ML-r²SCAN predicts that the neutral point defect V_Co in BaCo2Si2 (space group #139) (Co-rich regime) has a formation energy of 1.61 eV.
ML-r²SCAN gives the neutral point defect V_O in Hf2SnO5 (space group #29) (O-rich regime) a formation energy of 5.63 eV.
ML-r²SCAN predicts that the neutral point defect V_Fe in Na2FeS3 (space group #4) (Fe-rich regime) has a formation energy of 2.31 eV.
ML-PBEsol predicts that the neutral point defect V_Co in GdCoIn2 (space group #63) (Co-rich regime) has a formation energy of 0.31 eV.
ML-r²SCAN gives the neutral point defect V_S in AgErS2 (space group #11) (S-rich regime) a formation energy of 2.58 eV.
ML-r²SCAN gives the neutral point defect V_Zn in Ni3Zn (space group #221) (Zn-rich regime) a formation energy of 2.37 eV.
ML-r²SCAN+U gives the neutral point defect V_O in Ca2NiPtO6 (space group #14) (O-rich regime) a formation energy of 1.45 eV.
ML-r²SCAN predicts that the neutral point defect V_Al in Mn2AlSiPt2 (space group #148) (Al-rich regime) has a formation energy of 2.41 eV.
ML-r²SCAN predicts that the neutral point defect V_C in CeCr4C4 (space group #87) (C-rich regime) has a formation energy of 1.78 eV.
ML-r²SCAN predicts that a neutral O vacancy in PtSnO2 (space group R-3m) (O-rich) has a formation energy of 3.05 eV.
ML-r²SCAN predicts that the neutral point defect V_S in Mg4TeSe2S (space group #121) (S-rich regime) has a formation energy of 4.83 eV.
ML-r²SCAN gives a neutral Sm vacancy in Sm11Ni4In9 (space group Cmmm) (Sm-rich) a formation energy of 1.79 eV.
ML-r²SCAN gives the neutral point defect V_Fe in Sc12Fe6Sn (space group #204) (Fe-rich regime) a formation energy of 0.88 eV.
ML-r²SCAN gives the neutral point defect V_Mg in Lu2MgSiC (space group #63) (Mg-rich regime) a formation energy of 1.88 eV.
ML-r²SCAN predicts that the neutral point defect Vac_Mn in Mn3V18Fe15NiPt3 (space group #123) (Mn-rich regime) has a formation energy of 1.82 eV.
ML-r²SCAN predicts that the neutral point defect Vac_O in CsLa4VCl4O7 (space group #143) (O-rich regime) has a formation energy of 4.29 eV.
ML-r²SCAN predicts that a neutral N vacancy in Ce3CN2 (space group C2/m) (N-rich) has a formation energy of 3.22 eV.
ML-r²SCAN predicts that the neutral point defect V_Cu in LiIrCu (space group #12) (Cu-rich regime) has a formation energy of 0.87 eV.
ML-r²SCAN predicts that the neutral point defect V_N in Ce5AcN6 (space group #12) (N-rich regime) has a formation energy of 3.35 eV.
ML-r²SCAN gives the neutral point defect V_In in LiIn2AsTe2 (space group #115) (In-rich regime) a formation energy of 3.40 eV.
ML-r²SCAN predicts that the neutral point defect V_Y in 6H-Ba3YRu2O9 (Y-rich regime) has a formation energy of 9.11 eV.
ML-r²SCAN gives a neutral O vacancy in Sr3SiO5 (space group P4/ncc) (O-rich) a formation energy of 6.40 eV.
ML-r²SCAN gives the neutral point defect V_Ga in YGaO3 (space group #62) (Ga-rich regime) a formation energy of 9.53 eV.
ML-r²SCAN+rVV10 predicts that the neutral point defect V_Mg in Cd3MgSe4 (space group #215) (Mg-rich regime) has a formation energy of 5.41 eV.